Approximate values from a learned model for known or invented materials:

| crystal | symmetry | case | functional | remark | result |
|---|---|---|---|---|---|
| a-Hf0.51Na0.49O0.581N0.456 | - | - | ML-r2SCAN+rVV10 | a learned potential made the glass | modulus of elasticity 87 GPa |
| RbLa3O4F2 | C2/m | (40-1) facet | ML-r2SCAN+rVV10 | - | E_surf 0.67 J m⁻² |
| strontium hafnate/CaZr0.5Sn0.5O3 heterostructure, (001) orientation, at the in-plane lattice constant of La0.5Bi0.5ScO3 | - | - | an ML model of a dielectric-dependent hybrid + spin-orbit coupling | this method failed a lab check | hole barrier from SrHfO3 into CaZr0.5Sn0.5O3 0.13 eV |
| Y14Mg9Sc10Ni3Pd8 | P3 | - | ML-r2SCAN | - | shear modulus 20.7 GPa |
| single-layer tin monoxide/platinum (100) | - | - | ML-r2SCAN+rVV10 | - | unrelaxed work of separation W_sep 2.82 J m⁻² |
| SrCuSn | P-62m | - | ML-r2SCAN | - | shear modulus 30.8 GPa |
| Re(0001) on Si2N2O(110) (sinoite structure) | - | - | ML-r2SCAN+rVV10 | this method failed a lab check | ideal work of separation 2.16 J m⁻² |
| CuMg2GaTe4 | I-42m | vacancy on the Te sublattice, at the chemical potential limit most favorable to the defect | ML-r2SCAN with HSE06 band edges | further charges may be stable | defect formation enthalpy with the Fermi energy at midgap 2.66 eV |
| scandium in copper at 650 K | - | - | ML-r2SCAN | - | free energy of solute segregation to grain boundaries -0.81 eV |
| P63/mmc WS2(0001) on P63/mmc TlInS2(10-10) | - | - | ML-r2SCAN+rVV10 | this method failed a lab check | ideal work of separation 0.23 J m⁻² |
| Ta2MoSi | R-3m | - | ML-r2SCAN | - | bulk modulus B_0 226 GPa |
| Na5Ca2O | R-3m | - | ML-PBEsol | - | electron-phonon resistivity at 300 K 5.8 μΩ·cm |